# Machine-learning estimates for possibly hypothetical materials (not simulated directly)

[ML-r2SCAN+rVV10] Cd(0001) on MgF₂(110) (rutile type) (remark: this method failed a lab check): work of adhesion (at most twice the metal's surface energy) = 0.382 J/m²
[ML-r2SCAN+rVV10] K(110) on Sr-ended SrHfO₃(010) (orthorhombic perovskite type) (remark: this method failed a lab check): work of adhesion (at most twice the metal's surface energy) = 0.256 J/m²
[ML-r2SCAN+rVV10] AgMg(110) on YTaO4(−111) (M′-fergusonite structure) (remark: this method failed a lab check): work of adhesion (at most twice the metal's surface energy) = 0.86 J/m²
[ML-r2SCAN+rVV10] Ce(001) on Sc₂Si₂O₇(111) (thortveitite type) (remark: this method failed a lab check): work of adhesion (at most twice the metal's surface energy) = 1.44 J/m²
[ML-r2SCAN+rVV10] Zn(0001) on ThO₂(111) (fluorite type) (remark: this method failed a lab check): work of adhesion (at most twice the metal's surface energy) = 0.67 J/m²
[ML-r2SCAN+rVV10] Pt(001) on BaO(001) (rock salt type) (remark: this method failed a lab check): work of adhesion (at most twice the metal's surface energy) = 1.45 J/m²
[ML-r2SCAN+rVV10] K(110) on NiSi2(111) (fluorite structure) (remark: this method failed a lab check): work of adhesion (at most twice the metal's surface energy) = 0.266 J/m²
[ML-r2SCAN+rVV10] Ce(001) on SrO-ended SrTiO₃(001) (cubic perovskite type) (remark: this method failed a lab check): work of adhesion (at most twice the metal's surface energy) = 1.27 J/m²
[ML-r2SCAN+rVV10] CuPd(110) on Ta-ended Ta₂N(101̄1) (ε-Fe2N type) (remark: this method failed a lab check): work of adhesion (at most twice the metal's surface energy) = 3.87 J/m²
[ML-r2SCAN+rVV10] Pt3Sn(111) on CaTiO3(001) (orthorhombic perovskite structure) (remark: this method failed a lab check): work of adhesion (at most twice the metal's surface energy) = 0.92 J/m²
[ML-r2SCAN+rVV10] Ag(111) on MoSi₂(110) (molybdenum disilicide type) (remark: this method failed a lab check): work of adhesion (at most twice the metal's surface energy) = 2.14 J/m²
[ML-r2SCAN+rVV10] CuZn(110) on LiNbO₃(112̄0) (lithium niobate type) (remark: this method failed a lab check): work of adhesion (at most twice the metal's surface energy) = 0.73 J/m²
[ML-r2SCAN+rVV10] CuZn(110) on LaScO₃(001) (orthorhombic perovskite type) (remark: this method failed a lab check): work of adhesion (at most twice the metal's surface energy) = 1.12 J/m²
[ML-r2SCAN+rVV10] Sb(0001) on TiSi-ended Ti5Si3(10−11) (Mn5Si3 structure) (remark: this method failed a lab check): work of adhesion (at most twice the metal's surface energy) = 0.60 J/m²
[ML-r2SCAN+rVV10] Bi(0001) on Al2SiO5(001) (andalusite structure) (remark: this method failed a lab check): work of adhesion (at most twice the metal's surface energy) = 0.377 J/m²
[ML-r2SCAN+rVV10] Cu₃Au(111) on W₂C(111) (ζ-Fe2N type) (remark: this method failed a lab check): work of adhesion (at most twice the metal's surface energy) = 3.10 J/m²
[ML-r2SCAN+rVV10] Sr(111) on HfGeO₄(112) (scheelite type) (remark: this method failed a lab check): work of adhesion (at most twice the metal's surface energy) = 0.95 J/m²
[ML-r2SCAN+rVV10] In(101) on TiSi(210) (FeB type) (remark: this method failed a lab check): work of adhesion (at most twice the metal's surface energy) = 1.02 J/m²
[ML-r2SCAN+rVV10] Ce(001) on W₂C(111) (ζ-Fe2N type) (remark: this method failed a lab check): work of adhesion (at most twice the metal's surface energy) = 2.95 J/m²
[ML-r2SCAN+rVV10] Ni(111) on ZrSi(210) (FeB type) (remark: this method failed a lab check): work of adhesion (at most twice the metal's surface energy) = 3.79 J/m²
[ML-r2SCAN+rVV10] CoAl(110) on MgAl₂O₄(001) (spinel type) (remark: this method failed a lab check): work of adhesion (at most twice the metal's surface energy) = 0.72 J/m²
[ML-r2SCAN+rVV10] RuAl(110) on LiF(001) (rock salt structure) (remark: this method failed a lab check): work of adhesion (at most twice the metal's surface energy) = 0.392 J/m²
[ML-r2SCAN+rVV10] Ir(001) on N-ended Ta₂N(112̄1) (ε-Fe2N type) (remark: this method failed a lab check): work of adhesion (at most twice the metal's surface energy) = 3.97 J/m²
[ML-r2SCAN+rVV10] Mo(110) on TiC(110) (rock salt type) (remark: this method failed a lab check): work of adhesion (at most twice the metal's surface energy) = 5.6 J/m²